At the ML model of a dielectric-dependent hybrid + spin-orbit coupling level, Ca0.5Pb0.5Zr0.5Ge0.5O3/Sr0.5Ca0.5Sn0.25Ti0.75O3 on Ca0.5Pb0.5Zr0.5Ge0.5O3(001) (remark: this method failed a lab check) shows a valence band discontinuity ΔE_v (positive if higher in Ca0.5Pb0.5Zr0.5Ge0.5O3) of 1.11 eV.

At the ML model of a dielectric-dependent hybrid + spin-orbit coupling level, the lanthanum scandate–Y0.5La0.5LuO3 heterointerface on a (001) Ba0.5Sr0.5HfO3 substrate (remark: this method failed a lab check) shows a valence band discontinuity ΔE_v (positive if higher in LaScO3) of -0.33 eV.

At the ML model of a dielectric-dependent hybrid + spin-orbit coupling level, the SrSn0.75Zr0.25O3–strontium hafnate heterointerface on a (001) LaSc0.25In0.75O3 substrate (remark: this method failed a lab check) shows a valence band discontinuity ΔE_v (positive if higher in SrZr0.25Sn0.75O3) of -0.08 eV.

At the ML model of a dielectric-dependent hybrid + spin-orbit coupling level, the SrTi0.25Hf0.75O3–lanthanum scandate heterointerface on a (001) SrTiO3 substrate (remark: this method failed a lab check) shows a valence band discontinuity ΔE_v (positive if higher in SrHf0.75Ti0.25O3) of -0.31 eV.

At the ML model of a dielectric-dependent hybrid + spin-orbit coupling level, KTaO3/BaSnO3 on LaInO3(001) (remark: this method failed a lab check) shows a valence band discontinuity ΔE_v (positive if higher in KTaO3) of 0.41 eV.

According to an ML model of a dielectric-dependent hybrid + spin-orbit coupling, β-In2O3/β-Al0.75In0.25GaO3 on β-Ga2O3(001) (remark: this method failed a lab check) has a valence band discontinuity ΔE_v (positive if higher in β-In2O3) of 0.43 eV.

According to an ML model of a dielectric-dependent hybrid + spin-orbit coupling, the β-Al1.25In0.25Ga0.5O3–β-Al1.5In0.25Ga0.25O3 heterointerface on a (001) β-Ga2O3 substrate (remark: this method failed a lab check) has a valence band discontinuity ΔE_v (positive if higher in β-Al1.25In0.25Ga0.5O3) of 0.08 eV.

At the ML model of a dielectric-dependent hybrid + spin-orbit coupling level, the silver niobate–calcium titanate heterointerface on a (001) PrScO3 substrate (remark: this method failed a lab check) shows a valence band discontinuity ΔE_v (positive if higher in AgNbO3) of 0.67 eV.